Machine-learning estimates, not calculations

1. tetragonal Ba₃SiO₅(110) covered by hexagonal BaAg₅(112̄1): ML-estimated r²SCAN+rVV10 (remark: this method failed a lab check: work of separation) work of separation 1.08 J/m²